Surrogate-model predictions

Ti<sub>5</sub>Si<sub>4</sub> (001)/SrNb<sub>4</sub>O<sub>6</sub> (001) stack by ML-r2SCAN+rVV10 -> work per unit area to separate the interface into two free surfaces 1.81 J m-2
hexagonal NbN (10-10)/MgSe<sub>2</sub> (100) stack by ML-r2SCAN+rVV10 (remark: this method failed a lab check: work of separation) -> work per unit area to separate the interface into two free surfaces 0.53 J m-2
P42/mnm MoO2(001) on Pm-3m Sc3InN(100) by ML-r2SCAN+rVV10 -> work per unit area to separate the interface into two free surfaces 3.09 J m-2
Ti (0001)/ZrTe<sub>3</sub> (001) stack by ML-r2SCAN+rVV10 -> work per unit area to separate the interface into two free surfaces 2.2 J m-2
Ir (111)/ScPt<sub>3</sub> (111) stack by ML-r2SCAN+rVV10 -> work per unit area to separate the interface into two free surfaces 4.28 J m-2
Hf<sub>2</sub>S (0001)/ScVO<sub>4</sub> (100) stack by ML-r2SCAN+rVV10 (remark: this method failed a lab check: work of separation) -> work per unit area to separate the interface into two free surfaces 3.13 J m-2
YScO<sub>3</sub> (100)/TiO<sub>2</sub> (112) (I4<sub>1</sub>/amd) stack by ML-r2SCAN+rVV10 -> work per unit area to separate the interface into two free surfaces 1.77 J m-2
Y(0001) on Y-ended YB2(11−21) (aluminium diboride structure) by ML-r2SCAN+rVV10 (remark: this method has passed no lab check, and failed one on pairs that react) -> reversible work per unit area to separate the interface into two free surfaces 1.9 J m-2
CuPd(110) on Nb2C(01−12) (anti-CdI2 structure) by ML-r2SCAN+rVV10 (remark: this method has passed no lab check, and failed one on pairs that react) -> reversible work per unit area to separate the interface into two free surfaces 3.82 J m-2
CuAl<sub>2</sub> (110)/Pd<sub>2</sub>Si (11-21) stack by ML-r2SCAN+rVV10 -> work per unit area to separate the interface into two free surfaces 2.63 J m-2
La<sub>2</sub>O<sub>2</sub>Se (01-11)/CuGaS<sub>2</sub> (101) stack by ML-r2SCAN+rVV10 -> work per unit area to separate the interface into two free surfaces 0.54 J m-2
Re (0001)/HfO<sub>2</sub> (100) (polar orthorhombic hafnia structure) interface by ML-r2SCAN+rVV10 (remark: this method failed a lab check: a work of adhesion's change between two substrates) -> reversible work per unit area to separate the interface into two free surfaces 1.67 J m-2
TaC (100)/cubic BN (100) stack by ML-r2SCAN+rVV10 (remark: this method failed a lab check: work of separation) -> work per unit area to separate the interface into two free surfaces 1.92 J m-2
ScRh<sub>3</sub> (110)/PdGa (110) stack by ML-r2SCAN+rVV10 -> work per unit area to separate the interface into two free surfaces 4.07 J m-2
MgAg (100)/Ca<sub>2</sub>Ta<sub>2</sub>O<sub>7</sub> (100) stack by ML-r2SCAN+rVV10 (remark: this method failed a lab check: work of separation) -> work per unit area to separate the interface into two free surfaces 0.85 J m-2
TiN (100)/PrMg<sub>2</sub> (100) stack by ML-r2SCAN+rVV10 -> work per unit area to separate the interface into two free surfaces 1.87 J m-2